formula & functional & remark & electron barrier from the first layer into the second [eV] \\
\hline
BaSnO3/SrHf0.75Sn0.25O3 on LaLuO3(001) & an ML model of a dielectric-dependent hybrid + spin-orbit coupling & this method failed a lab check & 3.5 \\